Properties predicted by machine learning (not first-principles results).

KBrO3 [R3m, #160], temperature: 300 by ML-r2SCAN => average LTC at room temperature excluding isotope scattering, from r2SCAN Boltzmann transport calculations 1.1 W/(m·K)
Ba2SiSe4 [Ama2, #40] by ML-r2SCAN+rVV10 => average LTC at room temperature excluding isotope scattering, from r2SCAN Boltzmann transport calculations 0.5 W/(m·K)
PtK2O2 [I4/mmm, #139], at 300 kelvin by ML-r2SCAN+U => lattice thermal conductivity without isotope scattering 4 W/(m·K)
MnCoF6 [R-3], at 300 K by ML-r2SCAN+U => lattice thermal conductivity without isotope scattering 9 W/(m·K)
GeVF8 [Pmna, #53], at 300 kelvin by ML-r2SCAN+U => lattice thermal conductivity without isotope scattering 2.0 W/(m·K)
ScCdSbSe [P21, #4] by ML-r2SCAN+rVV10 => average LTC at room temperature excluding isotope scattering, from r2SCAN Boltzmann transport calculations 1.7 W/(m·K)
Ag2Ga2In4SeS9 [P2, #3] by ML-r2SCAN+rVV10 => average LTC at room temperature excluding isotope scattering, from r2SCAN Boltzmann transport calculations 1.4 W/(m·K)
Zn2Si7S16 [I-42m, #121], temperature: 300 by ML-r2SCAN => average LTC at room temperature excluding isotope scattering, from r2SCAN Boltzmann transport calculations 2.8 W/(m·K)
BiLi6CsO6 [C2, #5], temperature: 300 by ML-r2SCAN => average LTC at room temperature excluding isotope scattering, from r2SCAN Boltzmann transport calculations 3.2 W/(m·K)
CaSrB12O8N8 [C2, #5], temperature: 300 by ML-r2SCAN => average LTC at room temperature excluding isotope scattering, from r2SCAN Boltzmann transport calculations 10 W/(m·K)
Al2TiMg6Ba6Sb6O8 [P-1, #2], at 300 kelvin by ML-r2SCAN+rVV10 => lattice thermal conductivity without isotope scattering 2.5 W/(m·K)
Ca3Ta2O8 [C2/c], at 300 K by ML-r2SCAN => lattice thermal conductivity without isotope scattering 3.0 W/(m·K)
IrCuP2Se6 [R3, #146], at 300 kelvin by ML-r2SCAN+rVV10 => lattice thermal conductivity without isotope scattering 2.9 W/(m·K)
Si2Te3 [C2, #5], temperature: 300 by ML-r2SCAN+rVV10 => average LTC at room temperature excluding isotope scattering, from r2SCAN Boltzmann transport calculations 0.9 W/(m·K)
In3Zn3BaAsS10 [P21, #4], at 300 kelvin by ML-r2SCAN+rVV10 => lattice thermal conductivity without isotope scattering 0.9 W/(m·K)
BaMnSnO4 [Imma], at 300 K by ML-r2SCAN+U => lattice thermal conductivity without isotope scattering 3 W/(m·K)
ZnMg2O2S [Cmc21, #36] by ML-r2SCAN+rVV10 => average LTC at room temperature excluding isotope scattering, from r2SCAN Boltzmann transport calculations 19 W/(m·K)
U2Sr3O9 [R-3, #148] by ML-r2SCAN => average LTC at room temperature excluding isotope scattering, from r2SCAN Boltzmann transport calculations 2.7 W/(m·K)
AuLa3O6 [P2/m, #10], at 300 kelvin by ML-r2SCAN => lattice thermal conductivity without isotope scattering 5 W/(m·K)
TiCdCu2TeS3 [Pbcm, #57] by ML-r2SCAN+rVV10 => average LTC at room temperature excluding isotope scattering, from r2SCAN Boltzmann transport calculations 1.5 W/(m·K)
Sn2Cd3GeO9 [Cmc21, #36], at 300 kelvin by ML-r2SCAN => lattice thermal conductivity without isotope scattering 3 W/(m·K)
CoAgAsO4 [C2/c, #15], at 300 kelvin by ML-r2SCAN+U => lattice thermal conductivity without isotope scattering 1.8 W/(m·K)
Hf7Sr2O16 [R-3, #148] by ML-r2SCAN => average LTC at room temperature excluding isotope scattering, from r2SCAN Boltzmann transport calculations 6 W/(m·K)
CdCaK2BSbAs2 [P-1, #2] by ML-r2SCAN+rVV10 => average LTC at room temperature excluding isotope scattering, from r2SCAN Boltzmann transport calculations 1.0 W/(m·K)